# Surrogate-model predictions for possibly hypothetical materials

With ML-r²SCAN, we obtain for MnPd3Au (C2/c) an E_coh of 4.07 eV atom⁻¹.
Calculations on tetragonal Ca2 Ga12 Rh1 (P4/mmm) with ML-r²SCAN yield an E_coh of 3.31 eV atom⁻¹.
With ML-r²SCAN+rVV10, we obtain for tetragonal Hg2 S4 Si1 (I-42m) an E_coh of 3.09 eV atom⁻¹.
With ML-r²SCAN, we obtain for cubic Be3 P1 Pd4 (Fd-3m) an E_coh of 4.27 eV atom⁻¹.
With ML-r²SCAN, we obtain for rhombohedral Au2 Ga2 V3 (R-3m) an E_coh of 4.00 eV atom⁻¹.
Calculations on YZr2S (P42/n) with ML-r²SCAN yield an E_coh of 5.62 eV atom⁻¹.
Calculations on trigonal C1 Ce2 N4 (P-3m1) with ML-r²SCAN yield an E_coh of 6.20 eV atom⁻¹.
With ML-r²SCAN+rVV10, we obtain for cubic Ac2 O7 Sn2 (Fd-3m) an E_coh of 6.04 eV atom⁻¹.
Calculations on tetragonal Au1 Fe1 Ge2 S2 Ti2 (I4mm) with ML-r²SCAN yield an E_coh of 4.55 eV atom⁻¹.
With ML-r²SCAN, we obtain for rhombohedral Al3 As1 Se3 (R3m) an E_coh of 3.90 eV atom⁻¹.
Calculations on BiNbO4 (P21) with ML-r²SCAN yield an E_coh of 5.60 eV atom⁻¹.
Calculations on rhombohedral Au3 Ir4 (R-3m) with ML-r²SCAN yield an E_coh of 5.37 eV atom⁻¹.
With ML-r²SCAN, we obtain for triclinic In1 Pt3 Sr3 Y8 Zn4 (P1) an E_coh of 3.95 eV atom⁻¹.
With ML-r²SCAN, we obtain for rhombohedral Cu1 In1 La1 Pd1 (R3m) an E_coh of 4.14 eV atom⁻¹.
Calculations on LaNiRhGe2 (P4/nmm) with ML-r²SCAN yield an E_coh of 5.21 eV atom⁻¹.
Calculations on Sr2PdGa4Ge3 (P-4m2) with ML-r²SCAN yield an E_coh of 3.55 eV atom⁻¹.
With ML-r²SCAN+rVV10, we obtain for rhombohedral K1 O6 Pd1 Sr1 Ta1 (R3m) an E_coh of 5.62 eV atom⁻¹.
With ML-r²SCAN, we obtain for rhombohedral Ga2 Ge7 (R-3m) an E_coh of 3.61 eV atom⁻¹.
Calculations on monoclinic Br12 Cs2 Cu2 K4 Pd1 (C2/m) with ML-r²SCAN yield an E_coh of 2.87 eV atom⁻¹.
With ML-r²SCAN+rVV10, we obtain for tetragonal Mo2 Ni4 O1 (I4/mmm) an E_coh of 5.19 eV atom⁻¹.
With ML-r²SCAN+rVV10, we obtain for C11H6IMnO4S (P-1) an E_coh of 5.22 eV atom⁻¹.
Calculations on olivine-type Mg2SnS4 with ML-r²SCAN yield an E_coh of 3.79 eV atom⁻¹.
Calculations on monoclinic Na11 O16 Pt4 (C2/m) with ML-r²SCAN yield an E_coh of 3.83 eV atom⁻¹.
With ML-r²SCAN, we obtain for cubic Al3 B1 Co8 Ga3 Si1 (Pm-3m) an E_coh of 4.61 eV atom⁻¹.